{"formula": "Y2Ni4Ga3Rh", "sg": "P-4m2, No. 115", "xc": "ML-r2SCAN", "plasma frequency [eV]": 3.80}
{"formula": "Fdd2 Ag2O3(010) on C2/m Y2Si2O7(110), fit 2", "xc": "ML-r2SCAN+rVV10 with HSE06 band edges", "valence offset (film less substrate) [eV]": 0.32}
{"formula": "Sr5La", "sg": "Amm2, No. 38", "xc": "ML-r2SCAN", "energy of formation [eV/atom]": 0.06}
{"formula": "Y2C contact on 6H-SiC (000-1)", "xc": "ML-r2SCAN with HSE06 band edges", "remark": "this method failed a lab check", "electron barrier [eV]": 2.20}
{"formula": "Ag2CdGeSeS3", "sg": "Cm, No. 8", "case": "(111) surface plane", "xc": "ML-r2SCAN", "surface energy [J/m2]": 0.40}
{"formula": "AgVP2S6", "sg": "P1", "xc": "ML-r2SCAN+rVV10 and HSE06", "static permittivity": 10.6}
{"formula": "Y5Ti4Mo2P2C8", "sg": "Amm2, No. 38", "xc": "ML-r2SCAN", "bulk modulus [GPa]": 161}
{"formula": "C6H16Se2O10Te2V2", "sg": "P-1", "xc": "ML-r2SCAN+rVV10", "mean electron mass [m_e]": 9.8}